Learned estimates of DFT results for real and hypothetical materials (not simulated directly)

At the ML-r2SCAN with HSE06 band edges level, the AlN (0001)–NiSb2 interface (remark: this method failed a lab check) shows a hole injection barrier of 3.31 eV.

According to ML-r2SCAN with HSE06 band edges, the AlN (10-10)–Sc3RuC4 interface (remark: this method failed a lab check) has a hole injection barrier of 3.09 eV.

At the ML-r2SCAN with HSE06 band edges level, ScPt on diamond(001) (remark: this method failed a lab check) shows a hole injection barrier of 1.02 eV.

At the ML-r2SCAN with HSE06 band edges level, the SiGe (100)–La5Si3 interface (remark: this method failed a lab check) shows a hole injection barrier of 0.59 eV.

At the ML-r2SCAN with HSE06 band edges level, the AlGaSb2 (001)–TaCr2 interface (remark: this method failed a lab check) shows a hole injection barrier of 0.28 eV.

According to ML-r2SCAN with HSE06 band edges, Zr2Si on AlGaAs2(001) (remark: this method failed a lab check) has a hole injection barrier of 0.96 eV.

At the ML-r2SCAN with HSE06 band edges level, Ti2Cu3 on ZnO(0001) (remark: this method failed a lab check) shows a hole injection barrier of 3.19 eV.

At the ML-r2SCAN with HSE06 band edges level, the diamond (110)–Pd3Pb interface (remark: this method failed a lab check) shows a hole injection barrier of 1.36 eV.